Estimates for ideal, clean interfaces

## Im-3m Li(100) on Cmcm ZrGe2(021)
surrogate r2SCAN+rVV10 results
work of separation: 1.8 J/m²

## ZnO2H2(001)/Te2O5(100) interface
surrogate r2SCAN+rVV10 results
work of separation: 1.3 J/m²

## DyH2(110)/Ta3B2(110) interface
surrogate r2SCAN+rVV10 results
work of separation: 2.8 J/m²

## R-3m PtCoO2(0001) on P63/mmc MgMoN2(0001)
surrogate r2SCAN+rVV10 results
remark: this method failed a lab check: work of separation
work of separation: 4.6 J/m²

## Ce(111) deposited on N-terminated tungsten carbide-structured TaN(10−12)
surrogate r2SCAN+rVV10 results
remark: this method has passed no lab check, and failed one on pairs that react
work of separation: 3.7 J/m²

## RhTe(10-10)/Bi(0001) interface
surrogate r2SCAN+rVV10 results
work of separation: 0.4 J/m²

## Fm-3m ThGe(100) on F-43m AlAs(110)
surrogate r2SCAN+rVV10 results
remark: this method failed a lab check: work of separation
work of separation: 1.1 J/m²

## Ni(001) deposited on LiCl(110)
surrogate r2SCAN+rVV10 results
remark: this method failed a lab check: a work of adhesion's change between two substrates
work of separation: 0.8 J/m²

## NdTe(100)/MgCu2(100) interface
surrogate r2SCAN+rVV10 results
work of separation: 1.4 J/m²

## SnF3(100)/cubic CdS(100) interface
surrogate r2SCAN+rVV10 results
work of separation: 0.5 J/m²

## Al(001) on NbN(110) (rock salt structure)
surrogate r2SCAN+rVV10 results
remark: this method has passed no lab check, and failed one on pairs that react
work of separation: 2.9 J/m²

## LaCuO3(11-20)/MgPd(110) interface
surrogate r2SCAN+rVV10 results
work of separation: 2.8 J/m²